{"formula": "Si₀.₆Tb₀.₄O₁.₈ on a Ge substrate", "xc": "ML-r2SCAN with hybrid band edges", "remark": "a learned potential made the glass; this method failed a lab check; 4f levels left out", "electron barrier [eV]": 3.62}
{"formula": "monoclinic InSnW₄", "sg": "C2/m", "xc": "ML-r2SCAN", "bulk modulus [GPa]": 160}
{"formula": "tetragonal Mn₄Te₅", "sg": "I4/m", "case": "(001) facet", "xc": "ML-r2SCAN", "work function [eV]": 4.95}
{"formula": "hexagonal Sc₂Ti₂Cu₂NiIr", "sg": "P6/mmm", "case": "(0001) facet", "xc": "ML-r2SCAN", "surface energy [J/m2]": 1.72}
{"formula": "rhombohedral YBiSc₂S₆", "sg": "R3", "case": "S monovacancy", "xc": "ML-DD-RSH-CAM", "remark": "further charges may be stable", "transition level above valence band (0/-1) [eV]": 2.50}
{"formula": "Zn(0001)/BaWO₄(001) interface", "xc": "ML-r2SCAN+rVV10 with HSE06 band edges", "electron barrier [eV]": 2.00}
{"formula": "Ga on amorphous Al2O3", "xc": "ML-r2SCAN", "remark": "a learned potential made the glass; this method failed a lab check", "effective work function [eV]": 3.97}
{"formula": "tetragonal Sr₂BeN₂", "sg": "I4/mmm", "xc": "ML-r2SCAN", "hole mass [m_e]": 1.12}
{"formula": "cubic Ca₆Y₂O", "sg": "Fm3̄m", "case": "diffusion of interstitial O, path: the easiest", "xc": "ML-r2SCAN on a learned potential's paths", "migration barrier [eV]": 1.31}
{"formula": "triclinic Cu₂Pd(SO₄)₂", "sg": "P1̄", "case": "(011) facet, from the bulk band edges", "xc": "ML-r2SCAN", "ionization energy [eV]": 6.73}
{"formula": "Fr3Cs3Pa2F16", "sg": "C2/c", "xc": "ML-r2SCAN", "mean electron mass [m_e]": 48}
{"formula": "tetragonal In₁₃Bi₃Te₃S₅", "sg": "I4/mmm", "xc": "ML-r2SCAN+rVV10", "plasma frequency [eV]": 2.92}
{"formula": "tetragonal CdZn₃Se₄", "sg": "I4̄2m", "case": "Cd–Zn antisite pair, charge: 0", "xc": "ML-r2SCAN", "energy to exchange two nearby atoms [eV]": -0.03}
{"formula": "amorphous Co66Hf19Ta15 oxide", "xc": "ML-r2SCAN+rVV10", "remark": "a learned potential made the glass", "formation energy [eV/atom]": -2.44}
{"formula": "orthorhombic SrInAl", "sg": "Pnma", "case": "Al–In antisite pair, charge: 0", "xc": "ML-r2SCAN", "energy to exchange two nearby atoms [eV]": 0.19}
{"formula": "amorphous SiO₂/HfO₂ stack with an oxide layer whose cations are 50% cesium and 50% tellurium", "xc": "ML-r2SCAN", "remark": "a learned potential made the glass; this method failed a lab check; the HfO2 is largely crystalline", "threshold shift [V]": -1.497}